Within ML-r2SCAN with HSE06 band edges, the Er5Zr3–Ga2AsP (001) interface (remark: this method failed a lab check; 4f levels left out) is found to have an n-type Schottky barrier of 0.70 eV.

hexagonal Nb5Ge3 (11-22) was studied in ML-RPBE, where its ΔE_OH* (RPBE) equals -1.56 eV.